Approximate values from a learned model (not simulated directly).

1. LaPd$_2$Ge$_2$ (I4/mmm): ML-r2SCAN phonon-limited resistivity at 300 K 25.3 μΩ cm
2. Hg$_{0.5}$Cd$_{0.5}$Te/Hg$_{0.0625}$Cd$_{0.4375}$Mg$_{0.5}$Te heterostructure (substrate: Zn$_{0.0625}$Mg$_{0.9375}$Te(001)): ML-HSE06 with spin–orbit coupling (remark: this method failed a lab check) electron barrier from the first layer into the second 0.98 eV
3. glassy In$_{0.19}$Ge$_{0.38}$As$_{0.43}$: ML-r²SCAN+rVV10 (remark: a learned potential made the glass) formation energy -0.06 eV/atom
4. PtTe$_2$(0001) (P$\bar{3}$m1)/Li$_2$Se(111) (Fm$\bar{3}$m) stack: ML-r²SCAN+rVV10 with HSE06 band edges (remark: this method failed a lab check) electron barrier 2.93 eV
5. SrGaOsO$_5$ (C2/c): ML-HSE06 electronic permittivity 5.04
6. Mn$_3$V/Al$_2$O$_3$: ML-r2SCAN (remark: a learned potential made the glass; this method failed a lab check) effective work function 4.11 eV
7. SrIr$_2$Si$_2$ (P2$_1$/c), Ir_Si–Si_Ir double antisite, charge: 0: ML-r2SCAN energy to exchange two nearby atoms 3.64 eV
8. C$_3$H$_2$KN$_5$O$_5$ (P2$_1$/c): ML-r2SCAN (remark: without LO-TO splitting) top optical phonon 3147 cm-1
9. glassy Al$_{0.72}$Ta$_{0.2}$Si$_{0.08}$O$_{1.74}$: an ML model of a learned potential density 4.16 g/cm³
10. amorphous Fe87Si13 oxynitride with 31% N: ML-r2SCAN (remark: a learned potential made the glass) static dielectric constant 15.0
11. NiCo2O4 (Imma): ML-r²SCAN+U and HSE06 static permittivity 9.5
12. Sr2Bi2O2Se3 (C2/m), Sn on Bi's site: ML-r²SCAN with HSE06 band edges (remark: further charges may be stable) transition level above valence band (0/-1) 0.45 eV
13. BaSm$_8$Mo$_9$O$_{40}$ (Imm2): ML-r2SCAN mean electron mass 8.2 m_e
14. lanthanum calcium oxyborate (Cm), Zr$_{La}$ center: ML-HSE06 (remark: further charges may be stable) transition level above valence band (+1/0) 5.28 eV
15. Ag2GeSbS4 (Pmn21), (001) surface: ML-RPBE adsorption energy of O by RPBE 1.21 eV
16. CaAu$_2$N$_4$ (I4$_1$/a): ML-r2SCAN electronic permittivity 9.2